Estimated by a model fitted to DFT

* ZB GaAs, Mg atom occupying a Ga lattice site complexed with a Nb atom occupying a Ga lattice site: ML-estimated HSE06 binding energy of the complex (EF at the CBM, energy released on pairing) 0.05 eV
* A-La₂O₃, Sr atom occupying a La lattice site complexed with F in an interstitial position: ML-estimated HSE06 binding energy of the complex ((Sr_{La}–Fᵢ)⁻² from Sr_{La}⁻¹ + Fᵢ⁻¹, energy released on pairing) 0.14 eV
* 4H-SiC, As atom occupying a Si lattice site complexed with a Bi atom occupying a C lattice site: ML-estimated HSE06 binding energy of the complex (EF at the VBM, energy released on pairing) -0.64 eV
* α-quartz SiO2 (P3221), Fe on Si's site next to Mg on Si's site: estimated HSE06 binding energy of the complex ((Fe_{Si}–Mg_{Si})⁻¹ from Fe_{Si}⁰ + Mg_{Si}⁻¹, energy released on pairing) 1.42 eV
* zincblende InP (F-43m, no. 216), Mn atom occupying an In lattice site complexed with a Sn atom occupying an In lattice site: ML-HSE06 binding energy of the complex ((Mn_{In}–Sn_{In})⁰ from Mn_{In}⁻¹ + Sn_{In}⁺¹, energy released on pairing) 0.3 eV
* zincblende Si₀.₅Ge₀.₅, Sb atom occupying a Ge lattice site complexed with H in an interstitial position, long-range-ordered alloy: estimated HSE06 binding energy of the complex ((Sb_{Ge}–Hᵢ)⁰ from Sb_{Ge}⁺¹ + Hᵢ⁻¹, energy released on pairing) 0.63 eV
* InGaZnO₄ (P2/m, no. 10), Lu atom occupying an In lattice site complexed with a Ta atom occupying a Ga lattice site, long-range-ordered alloy: ML-HSE06 binding energy of the complex ((Lu_{In}–Ta_{Ga})⁺² from Lu_{In}⁰ + Ta_{Ga}⁺², energy released on pairing) 0.14 eV
* 2H-AlN, Sc atom occupying an Al lattice site complexed with a Te atom occupying a N lattice site: ML-HSE06 binding energy of the complex (neutral pair from neutral constituents, energy released on pairing) 0.54 eV
* diamond-cubic Ge (Fd-3m), Au on Ge's site next to interstitial F: estimated HSE06 binding energy of the complex ((Au_{Ge}–Fᵢ)⁻¹ from Au_{Ge}⁰ + Fᵢ⁻¹, energy released on pairing) 0.46 eV
* alpha-Al₂O₃, Li atom occupying an Al lattice site complexed with a Si atom occupying an O lattice site: surrogate HSE06 binding energy of the complex ((Li_{Al}–Si_{O})⁺⁵ from Li_{Al}⁻¹ + Si_{O}⁺⁶, energy released on pairing) 5.32 eV
* diamond cubic Si (Fd-3m), interstitial Co next to interstitial Cr: ML-predicted HSE06 binding energy of the complex (neutral pair from neutral constituents, energy released on pairing) 0.58 eV
* monoclinic HfO₂, Mg atom occupying a Hf lattice site complexed with Fe in an interstitial position: estimated HSE06 binding energy of the complex (neutral pair from neutral constituents, energy released on pairing) 5.26 eV